Task: estimate the ML-r²SCAN result for Ti3Ta2In3 in P63/mcm.
Answer: Debye temperature TD 310 K